Machine-learning estimates, not calculations

ML-predicted r²SCAN+rVV10 run on Fm-3m PbSe(100) on Pm-3m RbCaF3(110) finished: W_sep = 0.46 J/m²
ML-predicted r²SCAN+rVV10 run on Al(111) on top of TaN-ended Ta2N(−12−11) (ε-Fe2N structure) (remark: this method has passed no lab check, and failed one on pairs that react) finished: W_sep = 3.03 J/m²
ML-predicted r²SCAN+rVV10 run on HfTe2(0001) grown on NiSb2(010) finished: W_sep = 0.35 J/m²
ML-predicted r²SCAN+rVV10 run on Cmmm Ta5B6(010) on Fm-3m Ir(100) finished: W_sep = 6.44 J/m²
ML-predicted r²SCAN+rVV10 run on Al(001) on ZrSi2(001) (C49 structure) (remark: this method has passed no lab check, and failed one on pairs that react) finished: W_sep = 2.29 J/m²
ML-predicted r²SCAN+rVV10 run on Fm-3m TiC(100) on I-42d ZnSnSb2(110) (remark: this method failed a lab check: work of separation) finished: W_sep = 1.1 J/m²
ML-predicted r²SCAN+rVV10 run on Pmc21 AlGaN2(010) [wurtzite (10-10)] on Pmn21 Cu2MgSiS4(110) finished: W_sep = 0.86 J/m²
ML-predicted r²SCAN+rVV10 run on Fm-3m RbI(110) on C2/c BiVO4(010) finished: W_sep = 0.35 J/m²
ML-predicted r²SCAN+rVV10 run on PbS(110) grown on cubic CuI(110) finished: W_sep = 0.74 J/m²
ML-predicted r²SCAN+rVV10 run on P63/mmc Ru(0001) on Fm-3m Ba2MgWO6(111) (remark: this method failed a lab check: work of separation) finished: W_sep = 0.94 J/m²
ML-predicted r²SCAN+rVV10 run on R-3m KLaS2(10-14) on Pnma AlO2H(100) finished: W_sep = 0.59 J/m²
ML-predicted r²SCAN+rVV10 run on Pd(001) on ReO3(110) (rhenium trioxide structure) (remark: this method has passed no lab check, and failed one on pairs that react) finished: W_sep = 0.9 J/m²